Properties predicted by machine learning (not simulated directly).

Ni<sub>5</sub>Ge<sub>3</sub> [Cm, monoclinic] was studied in ML-r²SCAN, where its estimated E<sub>gap</sub> equals 0.00 eV.
Within ML-GGA-PBEsol, AlBa<sub>2</sub>Ge<sub>3</sub> [Fmmm, orthorhombic] is found to have an electrical resistivity at 300 K of 71 micro-ohm cm.
NbN<sub>3</sub>H<sub>9</sub>F<sub>5</sub> [Imm2, orthorhombic] was studied in ML-r2SCAN+rVV10, where its m<sub>e</sub>* equals 12.4 m_0.
a (0001)-oriented Zr<sub>5</sub>Ge<sub>3</sub> surface [P6<sub>3</sub>/mcm, hexagonal] was studied in ML-GGA-PBEsol, where its surface energy equals 1.87 J m⁻².